Machine-learning estimates, not calculations

We ran surrogate hybrid DFT (HSE06) on Be on Ge's site next to interstitial C in diamond-cubic Ge (space group Fd-3m) (remark: shallow levels aren't counted) and found that its transition level below conduction band (0/-1) is 0.41 eV.
When Re_{Al}-Zr_{Al} in alpha-Al2O3 is calculated with estimated hybrid DFT (HSE06) (remark: shallow levels aren't counted), the transition level below conduction band (+3/+2) is 5.66 eV.
When Cl_{C}-H_{i} in 3C-SiC is calculated with ML-estimated hybrid DFT (HSE06) (remark: shallow levels aren't counted), the transition level below conduction band (+4/+2) is 2.08 eV.
We ran ML-estimated hybrid DFT (HSE06) on Cl_{i}-Mn_{i} in β-Ga2O3 (remark: shallow levels aren't counted) and found that its transition level below conduction band (0/-1) is 0.12 eV.
When Be_{i}-Fe_{i} in cubic diamond (C) is calculated with ML-predicted hybrid DFT (HSE06) (remark: shallow levels aren't counted), the transition level below conduction band (0/-1) is 0.5 eV.
We ran surrogate hybrid DFT (HSE06) on Lu_{Hf}-Y_{Hf} in zircon-type HfSiO4 (remark: shallow levels aren't counted) and found that its transition level below conduction band (+1/0) is 7.19 eV.
When Cd_{Si}-Y_{Si} in beta-Si3N4 is calculated with ML-predicted hybrid DFT (HSE06) (remark: shallow levels aren't counted), the transition level below conduction band (0/-1) is 4.83 eV.
We ran estimated hybrid DFT (HSE06) on Al on Hf's site next to Fe on Hf's site in HfZrO4 (space group Pc) (an ordered alloy) (remark: shallow levels aren't counted) and found that its transition level below conduction band (-1/-2) is 4.13 eV.
We ran ML-hybrid DFT (HSE06) on Mn_{Si}-P_{Si} in Si (remark: shallow levels aren't counted) and found that its transition level below conduction band (+1/0) is 0.63 eV.
We ran estimated hybrid DFT (HSE06) on In on Zr's site next to Y on Zr's site in ZrSiO4 (space group I41/amd) (remark: shallow levels aren't counted) and found that its transition level below conduction band (0/-1) is 5.84 eV.
We ran ML-predicted hybrid DFT (HSE06) on Re on Si's site next to interstitial Cu in α-quartz SiO2 (space group P3221) (remark: shallow levels aren't counted) and found that its transition level below conduction band (+4/+3) is 7.23 eV.
When Ag_{In}-Te_{O} in c-In2O3 is calculated with surrogate hybrid DFT (HSE06) (remark: shallow levels aren't counted), the transition level below conduction band (+4/+2) is 1.61 eV.